Machine-learning estimates, not calculations

trigonal Ge2Sb2Te5(0001)/monoclinic Ga4GeO8(20-1) | ML-predicted r2SCAN+rVV10 | work of separation: 0.29 J/m²
hexagonal Nb3S4(10-10)/orthorhombic ScAlN2(010) [wurtzite (10-10)] | ML-predicted r2SCAN+rVV10 (remark: this method failed a lab check: work of separation) | work of separation: 2.31 J/m²
cubic Fe(111)/tetragonal CoSn2(110) | ML-predicted r2SCAN+rVV10 | work of separation: 3.08 J/m²
B2 TbMg(111)/hexagonal SrIn2P2(0001) | ML-predicted r2SCAN+rVV10 (remark: this method failed a lab check: work of separation) | work of separation: 2.18 J/m²
Pm-3m LaPb3(111) on Im-3m Fe(111) | ML-predicted r2SCAN+rVV10 | work of separation: 2.27 J/m²
orthorhombic ZrGe2(001)/rhombohedral InF3(10-14) | ML-predicted r2SCAN+rVV10 (remark: this method failed a lab check: work of separation) | work of separation: 1.47 J/m²
hexagonal Hf5Al3N(10-11)/cubic SrMg(110) | ML-predicted r2SCAN+rVV10 | work of separation: 1.91 J/m²
cubic ScAl3(111)/trigonal Sb2Te(0001) | ML-predicted r2SCAN+rVV10 | work of separation: 0.87 J/m²
WC-type ZrTe(10-10)/orthorhombic Y4C5(010) | ML-predicted r2SCAN+rVV10 | work of separation: 1.2 J/m²
Ce(001) on ruthenium diboride-structured OsB2(110) | ML-predicted r2SCAN+rVV10 (remark: this method has passed no lab check, and failed one on pairs that react) | work of separation: 3.9 J/m²
rutile IrO2(100)/trigonal BaMg2P2(0001) | ML-predicted r2SCAN+rVV10 (remark: this method failed a lab check: work of separation) | work of separation: 1.7 J/m²
hexagonal Cd(10-11)/tetragonal NbP(101) | ML-predicted r2SCAN+rVV10 | work of separation: 1.88 J/m²
tetragonal Hf3Si2(110)/hexagonal La(0001) | ML-predicted r2SCAN+rVV10 | work of separation: 3.12 J/m²
hexagonal WC(10-11)/trigonal Ti3O(10-11) | ML-predicted r2SCAN+rVV10 | work of separation: 4.68 J/m²
Im-3m Mo(100) on Fd-3m Ti2C(100) | ML-predicted r2SCAN+rVV10 | work of separation: 5.76 J/m²
P6/mmm MgB2(10-11) on Pbcn Rh2S3(001) | ML-predicted r2SCAN+rVV10 (remark: this method failed a lab check: work of separation) | work of separation: 2.16 J/m²
tetragonal YB4(001)/cubic ScN(100) | ML-predicted r2SCAN+rVV10 (remark: this method failed a lab check: work of separation) | work of separation: 2.65 J/m²
orthorhombic W2C(010)/1T'-MoTe2(001) | ML-predicted r2SCAN+rVV10 | work of separation: 1.66 J/m²
Fm-3m Ir(110) on Im-3m Cs(110) | ML-predicted r2SCAN+rVV10 | work of separation: 1.38 J/m²
trigonal AgScSe2(0001)/rhombohedral InSe(0001) | ML-predicted r2SCAN+rVV10 | work of separation: 0.56 J/m²
Tl(0001) on ZrO2(111) (baddeleyite type) | ML-predicted r2SCAN+rVV10 (remark: this method failed a lab check: a work of adhesion's change between two substrates) | work of separation: 0.46 J/m²
Al3Sc(111) on ZrO2(210) (polar orthorhombic hafnia type) | ML-predicted r2SCAN+rVV10 (remark: this method failed a lab check: a work of adhesion's change between two substrates) | work of separation: 1.42 J/m²
tetragonal Mo5Si3(101)/B2 YAg(100) | ML-predicted r2SCAN+rVV10 | work of separation: 3.53 J/m²
hexagonal Ti(0001)/rhombohedral Sr2NBr(10-14) | ML-predicted r2SCAN+rVV10 (remark: this method failed a lab check: work of separation) | work of separation: 1.49 J/m²